Machine-learning estimates, not calculations

| compound | space group | case | method | remark | result |
|---|---|---|---|---|---|
| 4H-SiC | P63mc | interstitial Cu as a nearest neighbour of Mn at an interstitial site | ML-predicted HSE06 | - | binding energy when E_F lies at the conduction band's bottom 0.98 eV |
| baddeleyite-type HfO2 | - | As on Hf's site next to interstitial Cr | ML-HSE06 | shallow levels aren't counted | position of the +2/+1 level above the VBM 2.61 eV |